Properties predicted by machine learning for possibly hypothetical materials

crystal & space group & system & method & remark & result \\
\hline
cubic Sc2CdSe4 & No. 227 & - & ML-DD-r2SCANH with spin-orbit coupling & - & estimated E_gap 1.52 eV \\
Ba2Sn3O8 & C2/m & Sb on Sn's site & ML-DD-RSH-CAM & further charges may be stable & (+/0) thermodynamic transition level above the valence band edge 5.42 eV \\
film of cubic ceria(111) on α-Mg3Sb2(0001) & - & - & ML-r2SCAN+rVV10 & this method failed a lab check & work of interfacial separation 1.27 J m⁻² \\
ScOCl & Pmmn & Se on Cl's site & ML-r2SCAN+rVV10 with HSE06 band edges & further charges may be stable & (+/0) thermodynamic transition level above the valence band edge 2.00 eV \\
Ag0.85K0.03Te0.12 glass & - & - & ML-r2SCAN with HSE06's shift & a learned potential made the glass; this method failed a lab check & estimated optical band gap (Tauc) 1.76 eV \\
Y2Fe6B & R-3m & - & ML-DFT-r2SCAN & - & estimated E_gap 0.00 eV \\
orthorhombic UGaFe2W & No. 69 & - & ML-DFT-r2SCAN & - & Drude plasma energy ħΩ_p 2.70 eV \\
monolayer bismuth oxybromide supported on 1T-TaSe2 & - & - & ML-r2SCAN+rVV10 & - & ideal work of separation (unrelaxed) 0.23 J m⁻² \\
tetragonal Co2Pt & No. 136 & - & ML-DFT-PBEsol & - & electron-phonon resistivity at 300 K 4.8 μΩ-cm \\
boron phosphide (001) contacted by Rh2Sb & - & - & ML-r2SCAN with HSE06 band edges & this method failed a lab check & electron barrier height 1.40 eV \\
In0.6875Ga0.3125As/AlAs0.0625Sb0.9375 on InP(001) & - & - & ML-HSE06 + SOC & this method failed a lab check & electron barrier from the first layer into the second layer 0.98 eV \\
orthorhombic NiGeO3 & No. 61 & - & ML-r2SCAN+U & - & formation energy per atom -1.64 eV/atom \\
tetragonal Al2SbP & No. 115 & Sn_Sb, in the growth that favours it most & ML-r2SCAN+rVV10 with HSE06 band edges & further charges may be stable & ΔH_f (E_F = E_VBM + E_g/2) 0.73 eV \\
cubic silicon(111)/rhombohedral RbErO2(0001), lattice match 2 & - & - & ML-r2SCAN+rVV10 with HSE06 band edges & 4f levels left out & hole barrier from the film into the substrate 0.24 eV \\
monoclinic GaTiSe3 & No. 11 & - & ML-r2SCAN+rVV10 & - & modulus of rigidity 19.5 GPa \\
hafnium silicon oxynitride glass (Si/(Hf+Si) = 0.19, N/(N+O) = 0.42) & - & - & ML-r2SCAN+rVV10 & a learned potential made the glass & Young's modulus 157 GPa \\
rhombohedral K3Ag3Bi2(10-14) & No. 166 & - & ML-DFT-r2SCAN & - & surface energy σ 0.31 J m⁻² \\
trigonal Sr3MnPd2O9(10-11) & No. 164 & - & ML-DFT-r2SCAN & - & r2SCAN-calculated sulfur adsorption energy ΔE_S -0.61 eV \\
rhombohedral ZnPtF6(01-12)/cubic indium phosphide (110) & - & - & ML-r2SCAN+rVV10 with HSE06 band edges & - & hole barrier from the film into the substrate -2.82 eV \\
orthorhombic Bi2O3(110) & No. 46 & - & ML-DFT-r2SCAN & - & ionisation energy 5.24 eV \\
rhombohedral BiSiTe3 & No. 148 & Br_Te & ML-r2SCAN+rVV10 with HSE06 band edges & further charges may be stable & (+/0) thermodynamic transition level above the valence band edge 1.07 eV \\
hexagonal Ga6In2H & No. 189 & - & ML-DFT-r2SCAN & - & estimated E_gap 0.00 eV \\
hexagonal Hf3TaW3N & No. 191 & - & ML-DFT-r2SCAN & - & bulk modulus K 219 GPa \\
P63/mmc BaAgSb(10-10) on R-3c Ga2O3(01-12) & - & - & ML-r2SCAN+rVV10 & this method failed a lab check & work of interfacial separation 0.69 J m⁻² \\